Surrogate-model predictions

Compound & Space group & System & Method & Remark & Result \\
\hline
monoclinic ZrO2 & - & complex of a Nb atom occupying a Zr site and an extra, interstitial Ni atom & ML-predicted HSE06 & shallow levels aren't counted & transition level above valence band (+4/+3) 0.62 eV \\
polar orthorhombic HfO2 & - & La_Hf-P_O complex & ML-estimated HSE06 & shallow levels aren't counted & transition level above valence band (+6/+4) 1.55 eV \\
4H-SiC & P63mc & Ga_C-O_C complex & ML-HSE06 & shallow levels aren't counted & location of ε(+1/0) above the valence band edge 2.44 eV \\
α-Al2O3 & - & complex of I at an O site and Na at an Al site & ML-predicted HSE06 & shallow levels aren't counted & +4/+3 thermodynamic level (from VBM) 0.66 eV \\